{"formula": "TePdCuZn", "sg": "F-43m", "xc": "ML-DFT-r2SCAN", "plasma frequency [eV]": 5.45}
{"formula": "Ga0.6Lu0.4O1.5 on monolayer molybdenum disulfide", "xc": "ML-r2SCAN with hybrid band edges", "remark": "a learned potential made the glass; this method failed a lab check", "electron barrier [eV]": 1.50}
{"formula": "a-Si–Sb–Se (10 at.% Si, 16 at.% Sb and 74 at.% Se)", "xc": "ML-r2SCAN+rVV10", "remark": "a learned potential made the glass", "formation energy [eV/atom]": -0.16}
{"formula": "lithium copper sulfide (LiCu2S2)", "sg": "P-3m1", "case": "(0001) face", "xc": "ML-DFT-r2SCAN", "work function [eV]": 5.61}
{"formula": "cadmium sulfide (CdS)", "sg": "F-43m", "case": "(111) face", "xc": "ML-r2SCAN+rVV10", "ionization energy [eV]": 5.88}
{"formula": "amorphous Zr88Ge12 oxide", "xc": "ML-r2SCAN with HSE06's shift", "remark": "a learned potential made the glass; this method failed a lab check", "estimated Tauc gap [eV]": 5.10}
{"formula": "cubic cesium hexachlorostannate (110)/K2NiF4-type Ba2ZrS4(001)", "xc": "ML-r2SCAN+rVV10", "remark": "this method failed a lab check", "work of separation [J/m²]": 0.27}
{"formula": "CsBS2", "sg": "R-3c", "xc": "ML-DFT-r2SCAN", "static permittivity": 5.88}
{"formula": "ScU2Pa2Ta2C5", "sg": "P4/nmm", "xc": "ML-DFT-r2SCAN", "shear modulus [GPa]": 91}
{"formula": "Co5Si6", "sg": "I4/mmm", "case": "(110) surface", "xc": "ML-DFT-r2SCAN", "surface energy [J/m2]": 1.58}
{"formula": "SrTi3Ta4O17", "sg": "Cmcm", "xc": "ML-DFT-HSE06", "electronic permittivity": 4.49}
{"formula": "intermetallic IrMo3", "sg": "Fm-3m", "xc": "ML-PBEsol with spin–orbit coupling", "phonon-limited resistivity at 300 K [μΩ cm]": 26.1}
{"formula": "lanthanum yttrium gallium oxide (La2YGaO6)", "sg": "Cmc2_1", "xc": "ML-DFT-r2SCAN", "remark": "without LO-TO splitting", "top optical phonon [cm-1]": 660}
{"formula": "Be on H-terminated diamond(001)", "xc": "ML-DFT-r2SCAN", "interface energy [J/m²]": 2.12}
{"formula": "monolayer bismuth oxybromide contacted by 1T-TaSe2", "xc": "ML-r2SCAN+rVV10 with HSE06 band edges", "remark": "this method failed a lab check", "electron barrier [eV]": 0.17}
{"formula": "ordered Mg0.5Zn0.5F2", "sg": "Cmmm", "xc": "ML-r2SCAN+U and HSE06", "electronic permittivity": 2.07}
{"formula": "CaCdFeAlO5", "sg": "P2_12_12_1", "case": "oxygen vacancy", "xc": "ML-r2SCAN with HSE06 band edges", "remark": "further charges may be stable", "transition level above valence band (+1/0) [eV]": 2.34}
{"formula": "Gd3HRu2O8", "sg": "I4_1/acd", "xc": "ML-DFT-r2SCAN", "shear modulus [GPa]": 72}
{"formula": "CuIn2PS2", "sg": "I-4m2", "case": "C on P's site", "xc": "ML-r2SCAN with HSE06 band edges", "remark": "further charges may be stable", "transition level above valence band (0/-1) [eV]": 0.05}
{"formula": "BiAlTeO6", "sg": "P312", "case": "magnesium at the aluminum position, growth conditions giving the lowest defect formation energy", "xc": "ML-r2SCAN with HSE06 band edges", "remark": "further charges may be stable", "formation energy with Fermi level in mid gap [eV]": -0.21}
{"formula": "Re in Cu at 450 K", "xc": "ML-DFT-r2SCAN", "free energy of segregation to grain boundaries [eV]": -0.27}
{"formula": "chromium silicide (Cr2Si)", "sg": "I4/mcm", "xc": "ML-DFT-r2SCAN", "bulk modulus [GPa]": 115}
{"formula": "PSO", "sg": "P21/m", "xc": "an ML model of an optimally tuned hybrid with spin-orbit coupling", "estimated band gap [eV]": 4.53}
{"formula": "Pb0.5Sr0.5HfO3–Ca0.5Sr0.5HfO3 heterointerface, coherently strained to (001)-oriented PbHfO3", "xc": "an ML model of a dielectric-dependent hybrid with spin–orbit coupling", "remark": "this method failed a lab check", "hole barrier from the first layer into the second [eV]": 1.20}